Approximate values: calculated results with some random noise added.

For a system consisting of the Mg_Ga-Be_Ga complex in ZB GaAs, the approximate r²SCAN minimum energy found with respect to the nearest pair for charge -2 and defect–defect distance 5.67 Å is about 0.0 eV.
Modelling a substitutional Fe impurity (Al or Ga site) at the AlAs/GaAs(001) interface (1.56×10¹⁴ per cm²) with approximate HSE06, one finds that the change in band lineup (AlAs minus GaAs) is about 0.0 eV.
[approximate r²SCAN] The migration barrier within the (1 0 0) plane for germanium diffusing interstitially in ZrO2 (No. 14, monoclinic, charge state 0) is about 2.99 eV.
Note on TbAs(100) with a PrMg(100) overlayer: W_sep with approximate r2SCAN+rVV10 is 1.58 J/m^2.
The short answer is that the approximate r2SCAN+rVV10 with HSE06 band edges ΔEv (bottom layer relative to the top layer) for PdSe2 on WSe2 (remark: this method failed a lab check: barrier for holes) is about 0.37 eV.
The segregation energy E_seg from the bulk that approximate r2SCAN (VASP, relaxed) assigns to S for Ge in plane 2 (site 5, with 4 Si as neighbours) at a contact of amorphous Ti0.50(Si,Ge)0.50 on Si0.5Ge0.5, wide sample 1 is about -1.75 eV.
For a system consisting of a Σ5 twist (100) grain boundary in Cu with O in hole 2 and S for its tight atom, the approximate r²SCAN GB segregation energy E_seg per defect is -0.2 eV.
The partition energy ΔE (in Si − in Si0.75Ge0.25) that approximate HSE06 assigns to As_Ge or As_Si at the interface between Si and the Si0.75Ge0.25(001) substrate (1.66×10¹⁴ per cm²) (remark: the alloy is an ordered stand-in) is about -0.02 eV.
Modelling the junction between Zn0.5Hg0.5S and Mg0.875Cd0.125S, strained to GaAs (001) with approximate HSE06+SOC, one finds that the ΔEc (second layer relative to the first layer) is about 1.3 eV.
Within approximate HSE06, the (3−/2−) charge transition level above the VBM for the V_Ga-N_As complex in cubic GaAs comes to 0.32 eV.
Approximate r²SCAN binding energy (energy cost of separating the pair) for La_Zr⁻ + N_O³⁺ -> (La_Zr–N_O)²⁺ for La on Zr's site next to N on O's site in HfZrO4 (Pc, an ordered alloy): about 0.61 eV.
If you need the interfacial segregation energy relative to bulk Si0.5Ge0.5 for the Si0.5Ge0.5/Si(111) heterostructure with an interfacial Ge or Si atom replaced by Tl (0.65×10¹⁴ per cm²) (remark: the alloy is an ordered stand-in), approximate r²SCAN gives 0.0 eV.
